{"formula": "In₂O₃-HfO₂-SiO₂ glass (34.2 mol% In₂O₃ and 25.5 mol% SiO₂, balance HfO₂)", "xc": "ML-r²SCAN+rVV10", "remark": "a learned potential made the glass", "per-atom formation energy [eV per atom]": -2.64}
{"formula": "amorphous Hf66Al27Si7 oxide", "xc": "ML-r²SCAN+rVV10", "remark": "a learned potential made the glass", "per-atom formation energy [eV per atom]": -3.55}
{"formula": "La₀.₈P₀.₂O₁.₇ glass", "xc": "ML-r²SCAN+rVV10", "remark": "a learned potential made the glass", "per-atom formation energy [eV per atom]": -3.54}
{"formula": "La₀.₅₈Y₀.₄₂O₁.₅ glass", "xc": "ML-r²SCAN+rVV10", "remark": "a learned potential made the glass", "per-atom formation energy [eV per atom]": -3.71}
{"formula": "SiO₂-MgO-Al₂O₃ glass (39.8 mol% MgO and 7.5 mol% Al₂O₃, balance SiO₂)", "xc": "ML-r²SCAN+rVV10", "remark": "a learned potential made the glass", "per-atom formation energy [eV per atom]": -3.01}
{"formula": "Bi₃₈Ti₂₃Y₃₉ glass", "xc": "ML-r2SCAN meta-GGA", "remark": "a learned potential made the glass", "per-atom formation energy [eV per atom]": -0.40}
{"formula": "C₆₃N₇Ti₃₀ glass (2.944 g/cc)", "xc": "ML-r²SCAN+rVV10", "remark": "a learned potential made the glass", "per-atom formation energy [eV per atom]": 0.00}
{"formula": "B₈C₉Ca₇₇N₆ glass (2.433 g/cc)", "xc": "ML-r²SCAN+rVV10", "remark": "a learned potential made the glass", "per-atom formation energy [eV per atom]": 0.00}
{"formula": "amorphous Hf41Zr41Ti18 oxide", "xc": "ML-r²SCAN+rVV10", "remark": "a learned potential made the glass", "per-atom formation energy [eV per atom]": -3.63}
{"formula": "amorphous Ge76Hf18Zr6 oxide", "xc": "ML-r²SCAN+rVV10", "remark": "a learned potential made the glass", "per-atom formation energy [eV per atom]": -2.16}
{"formula": "Ta₂O₅-Bi₂O₃-ZnO-BaO glass (25.2 mol% ZnO, 16.8 mol% Bi₂O₃ and 6.7 mol% BaO, balance Ta₂O₅)", "xc": "ML-r²SCAN+rVV10", "remark": "a learned potential made the glass", "per-atom formation energy [eV per atom]": -2.64}
{"formula": "amorphous Sb10Ag90", "xc": "ML-r²SCAN+rVV10", "remark": "a learned potential made the glass", "per-atom formation energy [eV per atom]": 0.03}
{"formula": "amorphous Cu64La28Zr8", "xc": "ML-r2SCAN meta-GGA", "remark": "a learned potential made the glass", "per-atom formation energy [eV per atom]": -0.10}
{"formula": "B₂O₃-HfO₂-La₂O₃-Ga₂O₃ glass (34.9 mol% B₂O₃, 14 mol% La₂O₃ and 6.2 mol% Ga₂O₃, balance HfO₂)", "xc": "ML-r²SCAN+rVV10", "remark": "a learned potential made the glass", "per-atom formation energy [eV per atom]": -3.14}
{"formula": "Ga₂O₃-B₂O₃-ZrO₂ glass (21.4 mol% ZrO₂ and 11.6 mol% B₂O₃, balance Ga₂O₃)", "xc": "ML-r²SCAN+rVV10", "remark": "a learned potential made the glass", "per-atom formation energy [eV per atom]": -2.27}
{"formula": "HfO₂-Ga₂O₃-ZrO₂ glass (22.7 mol% Ga₂O₃ and 19.6 mol% ZrO₂, balance HfO₂)", "xc": "ML-r²SCAN+rVV10", "remark": "a learned potential made the glass", "per-atom formation energy [eV per atom]": -3.14}
{"formula": "In₀.₄₇Ga₀.₃₄Zn₀.₁₉O₁.₄₀₅ glass", "xc": "ML-r²SCAN+rVV10", "remark": "a learned potential made the glass", "per-atom formation energy [eV per atom]": -1.82}
{"formula": "amorphous Ge29Te7S53Se11", "xc": "ML-r²SCAN+rVV10", "remark": "a learned potential made the glass", "per-atom formation energy [eV per atom]": -0.22}
{"formula": "Zr₀.₈₃Ge₀.₁₇O₂ glass", "xc": "ML-r²SCAN+rVV10", "remark": "a learned potential made the glass", "per-atom formation energy [eV per atom]": -3.34}
{"formula": "Ta₂O₅-doped ZnO glass (19 mol% Ta₂O₅)", "xc": "ML-r²SCAN+rVV10", "remark": "a learned potential made the glass", "per-atom formation energy [eV per atom]": -2.24}
{"formula": "Sn₀.₈₅Zr₀.₁₅O₂ glass", "xc": "ML-r²SCAN+rVV10", "remark": "a learned potential made the glass", "per-atom formation energy [eV per atom]": -2.02}
{"formula": "In₂₄Se₅₅Zn₂₁ glass", "xc": "ML-r²SCAN+rVV10", "remark": "a learned potential made the glass", "per-atom formation energy [eV per atom]": -0.61}
{"formula": "amorphous As27Ge15Se30Te28", "xc": "ML-r²SCAN+rVV10", "remark": "a learned potential made the glass", "per-atom formation energy [eV per atom]": -0.01}
{"formula": "amorphous Si58Ba42 oxynitride with 33% N", "xc": "ML-r²SCAN+rVV10", "remark": "a learned potential made the glass", "per-atom formation energy [eV per atom]": -2.51}